Surrogate-model predictions

According to surrogate HSE06, a single Ga vacancy directly beside an interstitial F atom in zinc-blende GaAs (remark: shallow levels aren't counted) has a -1/-2 transition level relative to the CBM (downward) of 0.78 eV. According to ML-estimated HSE06, Ga on Si's site next to interstitial vanadium (V, which isn't a vacancy) in alpha-quartz SiO2 in P3221 (remark: shallow levels aren't counted) has an Ec − ε(-1/0) of 1.2 eV. At the ML-estimated HSE06 level, La on Y's site next to W on Y's site in C-type Y2O3 (remark: shallow levels aren't counted) shows a charge transition level (+3/+2) below the conduction band minimum of 3.36 eV. At the surrogate HSE06 level, Cu on the Sr sublattice paired with a single Mg atom replacing Sr at nearest-neighbour distance in tetragonal SrTiO3 in I4/mcm (remark: shallow levels aren't counted) shows a depth of the 0/-1 level below the CBM of 2.27 eV. According to estimated HSE06, substitutional I on the C sublattice paired with a Ni atom at an interstitial site in 4H-SiC (remark: shallow levels aren't counted) has a transition level below conduction band (+3/+2) of 1.88 eV. According to estimated HSE06, a nearest-neighbor pair of Mn at a Si site and a Fe atom occupying a Si site in β-Si3N4 (remark: shallow levels aren't counted) has a ε(0/-1) measured down from the conduction band edge of 4.14 eV. According to ML-estimated HSE06, C substituting for Hf as a nearest neighbour of Si occupying one Hf site in monoclinic HfO2 (remark: shallow levels aren't counted) has a depth of the +2/+1 level below the CBM of 5.12 eV. According to ML-predicted HSE06, an Al vacancy beside Be substituting for Al in α-Al2O3 in R-3c (remark: shallow levels aren't counted) has a charge transition level (-1/-2) below the conduction band minimum of 6.26 eV. According to ML-HSE06, a nearest-neighbor pair of Ti substituting for W and substitutional Te on the S sublattice in 2H-WS2 (remark: shallow levels aren't counted) has a transition level below conduction band (-1/-2) of 0.78 eV.